Estimates for ideal, clean interfaces

| compound | method | remark | work of separation [J/m²] |
|---|---|---|---|
| tetragonal AuI(001) grown on cubic Mg₃NF₃(100) | surrogate r2SCAN+rVV10 | - | 0.28 |
| cubic Rh(110) grown on cubic Rb₂S(111) | surrogate r2SCAN+rVV10 | this method failed a lab check: work of separation | 0.87 |
| cubic Cu₃TaSe₄(100) grown on cubic PbTiO₃(100) | surrogate r2SCAN+rVV10 | - | 0.94 |
| Sr-ended SrMoO₃(001)/Ta(110) interface | surrogate r2SCAN+rVV10 | this method has passed no lab check, and failed one on pairs that react | 1.74 |
| Pnma NiSi(001) on Im-3m Fe(110) | surrogate r2SCAN+rVV10 | - | 3.69 |
| cubic Fe(111) grown on trigonal BaMg₂As₂(10-11) | surrogate r2SCAN+rVV10 | this method failed a lab check: work of separation | 1.25 |
| orthorhombic YGe(001) grown on rhombohedral GaGeTe(0001) | surrogate r2SCAN+rVV10 | this method failed a lab check: work of separation | 0.56 |
| orthorhombic IrGe(011) grown on orthorhombic La₃TaO₇(001) | surrogate r2SCAN+rVV10 | this method failed a lab check: work of separation | 1.75 |
| cubic Ge(111) grown on tetragonal TlInTe₂(110) | surrogate r2SCAN+rVV10 | - | 1.17 |
| Cmcm InI(010) on I-42d SiO2(100) | surrogate r2SCAN+rVV10 | - | 1.08 |
| cubic NdZn(100) grown on cubic ThP(100) | surrogate r2SCAN+rVV10 | - | 1.8 |
| cubic LaSn₃(110) grown on orthorhombic Pd₃B(001) | surrogate r2SCAN+rVV10 | - | 2.25 |
| cubic SmRh(100) grown on cubic Sc₄C₃(110) | surrogate r2SCAN+rVV10 | this method failed a lab check: work of separation | 3.3 |
| tetragonal ZrO₂(001) grown on hexagonal CdSe(10-10) | surrogate r2SCAN+rVV10 | - | 0.79 |
| cubic HgPo(100) grown on orthorhombic Hf₃AlN(010) | surrogate r2SCAN+rVV10 | - | 2.97 |
| cubic Li₂Te(110) grown on trigonal MgAl₂C₂(10-11) | surrogate r2SCAN+rVV10 | - | 0.46 |